Learned estimates of DFT results for materials that may not exist.

Fr3ScS3 in C2/m, monoclinic, (1 3 1) slab, from the bulk band edges by ML-r2SCAN+rVV10 => ionization potential (IP) 4.0 eV
NaBaNbO4 in P4_322, tetragonal, (1 1 0) slab, from the bulk band edges by ML-HSE06 => ionization potential (IP) 5.8 eV
Li5CuO4 in C2/m, monoclinic, (1 3 1) slab, from the bulk band edges by ML-r2SCAN+rVV10 => ionization potential (IP) 5.1 eV
CdAl4As4S in I-4, tetragonal, (1 0 0) slab, from the bulk band edges by ML-r2SCAN+rVV10 => ionization potential (IP) 5.8 eV